ML-r2SCAN+rVV10 gives IrO6I3 [R-3c] (at 300 K) an isotopically pure κph of 3 W/(m K).
ML-r2SCAN+rVV10 gives La8NO4S3 [R-3m] a plasma energy of 3.3 eV.
ML-DFT (r2SCAN) gives Cu and Ga on each other's sites in BaCu4Ga4 [I4/m] (charge: 0) an energy required to interchange two atoms on nearby lattice sites of 0.8 eV.
ML-r2SCAN+rVV10 predicts that amorphous Ge37La34Ti29 oxide (remark: a learned potential made the glass) has an energy of formation ΔEf of -2.9 eV atom⁻¹.
ML-r2SCAN+rVV10 predicts that Li4La3BeO4F7 [R3] has an enthalpy of formation of -3.5 eV atom⁻¹.
ML-hybrid DFT (HSE06) predicts that amorphous SiO2-Al2O3-Y2O3-TiO2 (molar ratio 65:18.7:6.2:10) (remark: a learned potential made the glass) has an estimated band gap (tail states included) of 4.7 eV.
ML-r2SCAN with HSE06 band edges gives Hf4CuSi4 on 4H-SiC(0001) (remark: this method failed a lab check) a Schottky barrier Φn of 1.0 eV.
ML-DFT (r2SCAN) gives Ho4As3Te [Pmmm] a ρ(300 K) of 20 μΩ·cm.
ML-DFT (r2SCAN) gives the (0001) facet of ScW2C3 [P63/mcm] an electron work function of 2.9 eV.
ML-r2SCAN+rVV10 gives La3ScAlS7 [R-3m] a shear elastic modulus of 30 GPa.
ML-r2SCAN with HSE06 band edges predicts that a P dopant on a Te site (PTe) in HgZn3Te4 [Pmc21] (remark: further charges may be stable) has a charge-state transition level (0/−) referenced to the VBM of 0.0 eV.
ML-DFT (r2SCAN) gives TbHP4O12 [P21/c] (calculated at 300 K) an isotopically pure κph of 1.9 W/(m K).
ML-DFT (r2SCAN) predicts that a neutral N monovacancy (VN) in ZrTi2N4 [C2/c] (N-rich regime) has a ΔEf of 1.6 eV.
ML-r2SCAN+rVV10 gives amorphous S75Nb25 oxynitride with 36% N (remark: a learned potential made the glass) an elastic modulus of 59 GPa.
ML-DFT (r2SCAN) gives amorphous Y46H28Si15C11 (2.239 g/cm3) (remark: a learned potential made the glass) a zero-frequency dielectric constant of 17.
ML-DFT (r2SCAN) gives the (11-20) facet of Ba3LaInIr2O12 [R3m] an ionization energy of 5.3 eV.